| formula | symmetry | case | method | remark | formation energy with Fermi level in mid gap [eV] |
|---|---|---|---|---|---|
| orthorhombic In₂TiO₅ | Pnma | Br_O center, under the most favorable growth conditions for the defect | ML-r²SCAN with HSE06 band edges | further charges may be stable | 0.77 |